Please note that all values here are machine-learned estimates of the indicated method's results, not actual calculations or measurements. Some random noise has been added.

What does ML-estimated r2SCAN give for the best-site segregation energy (interface minus semiconductor interior) of PdGe (MnP type) on Ge(111) with Pd at an interstitial site at the interface (remark: an idealized interface)? -1.7 eV.
Entry for Te on the Si sublattice placed at the WGe2 (MoSi2 type)-on-Si(110) interface (remark: an idealized interface): ML-estimated r2SCAN best-site segregation energy (interface minus semiconductor interior) = -1.9 eV.
Result for a single Mn interstitial placed at the Ir2Si-on-Si(110) interface (remark: an idealized interface), ML-estimated r2SCAN level, energy of segregation (dopant at the optimal interface site minus dopant in the semiconductor): -2.4 eV.
We report the ML-estimated r2SCAN interfacial segregation energy (energy at the preferred interface site, taking the semiconductor interior as zero) for the Pt_i defect placed at the Yb-on-Si(001) interface (remark: an idealized interface) as -3.2 eV.
Q: What is the ML-estimated r2SCAN interfacial segregation energy for substitutional Te at the plane of contact between TiAl2 and Ge(001) (remark: an idealized interface)? A: -2.36 eV.
For interstitial Cu at the junction of Lu5Si3 (relaxed from COD 7222809) and Ge(001) (remark: an idealized interface), ML-estimated r2SCAN gives the interfacial segregation energy as -2.0 eV.
Method: ML-estimated r2SCAN; property: solute segregation energy (energy with the dopant at its preferred interface site less that with it in the semiconductor); structure: substitutional As at the Er3Si5 (AlB2 type with ordered vacancies)/Ge(110) interface (remark: an idealized interface); value: about -1.6 eV.
Using ML-estimated r2SCAN, we find that the dopant segregation energy (positive if the dopant prefers the semiconductor interior to every interface site) for substitutional P where ScAg (relaxed from COD 1509537) meets Si(110) (remark: an idealized interface) is about -1.25 eV.
In this work, the segregation energy (dopant energy at the best interface site minus that inside the semiconductor) for Al on a host lattice site at the interface of Si(001) with an overlayer of Zr5Pb3 (remark: an idealized interface) at the ML-estimated r2SCAN level is -1.40 eV.
We consider an interstitial Co atom at the Er5Si3 (Mn5Si3 type)/Si(001) interface (remark: an idealized interface), for which the ML-estimated r2SCAN dopant segregation energy (best interface site relative to the semiconductor interior, negative if the interface is preferred) is -1.9 eV.
